Approximate values from a learned model for known or invented materials

In5As3Se3 in Pmm2, No. 25 was studied in ML-HSE06, where its ε∞ equals 8.
Within ML-HSE06, Ca3CdO4 in I4/mmm is found to have an ε∞ of 3.7.
Be4Te3S in Pmn21, No. 31 was studied in ML-r2SCAN and r2SCAN+rVV10, where its ε∞ equals 6.5.
Within ML-r²SCAN, SnGa3MgP5 in P1, No. 1 is found to have an ε∞ of 9.
Within ML-r²SCAN, ZrAlO3F in P21, No. 4 is found to have a r2SCAN high-frequency relative permittivity of 3.8.
Within ML-r²SCAN, SrZn6O17P4 in R-3m, No. 166 is found to have an ε∞ of 3.1.
Within ML-r²SCAN, GaSiP in Immm, No. 71 is found to have a r2SCAN high-frequency relative permittivity of 11.
WNiO4 in P-1, No. 2 was studied in ML-r²SCAN, where its ε∞ equals 5.1.